crystal; space group; system; method; remark; result
Pb3Ba on amorphous ZrO2 with 4.5 O/nm² between them; -; -; ML-DFT (r2SCAN); "a learned potential made the glass; this method failed a lab check"; metal gate effective work function 4.2 eV
K₆Sr₃Sb₂Te₈S; Cc; -; ML-hybrid DFT (HSE06); -; electronic part of the relative permittivity (ε_el) 5.3
Sc6Si2TeS3O12; I41/amd; -; ML-DFT (r2SCAN); -; predicted band gap E_g 1.7 eV
scandium strontium sodium chloride ScSrNaCl₆; P3̄1c; -; ML-r²SCAN+rVV10; -; electron band mass 18 mₑ
6H SiC (101̄0) covered by NbFeSb (100) (F4̄3m); -; -; ML-r²SCAN+rVV10 with HSE06 band edges; -; hole barrier from NbFeSb into SiC 0.7 eV
Pd(001) on Ca-ended CaSnO3(010) (orthorhombic perovskite structure); -; -; ML-r²SCAN+rVV10; this method failed a lab check; work of interfacial separation per unit area 1.2 J/m2
Au₃Ga intermetallic; Cmce; (111) surface; ML-DFT (LDA); -; work function 5.0 eV
magnesium gallium oxide Mg₂Ga₂O₅; P1̄; (032̄) surface, from the bulk band edges; ML-hybrid DFT (HSE06); -; VBM depth below vacuum 7.3 eV
AgAs₆F₅; Cmcm; -; ML-r²SCAN+rVV10; -; hole effective mass m_h* 0.9 mₑ
strontium lanthanum cobalt oxide SrLa₂CoO₆; P1̄; -; ML-r²SCAN+U; -; hole effective mass m_h* 4 mₑ
CuAl₂ (211) (I4/mcm)/ZnO (112̄0) (P6₃mc); -; -; ML-r²SCAN+rVV10; this method failed a lab check; interface separation energy 2.0 J/m2
SrO; Fm-3m; (110) surface, from the bulk band edges; ML-DFT (r2SCAN); -; VBM depth below vacuum 4.0 eV
TaCoRuRh intermetallic; Pmmm; (001) surface; ML-DFT (r2SCAN); -; work function 4.5 eV
GaAs (111)B (F4̄3m) covered by MoTe₂ (0001) (P6₃/mmc), coincidence cell 2; -; -; ML-r²SCAN+rVV10 with HSE06 band edges; -; hole barrier from MoTe₂ into GaAs -0.7 eV
Hg(SCN)₂; C2/c; -; ML-hybrid DFT (HSE06); -; electronic part of the relative permittivity (ε_el) 3.9
Pr₂Pt₃ intermetallic; Cmce; (010) surface; ML-DFT (r2SCAN); -; work function 3.3 eV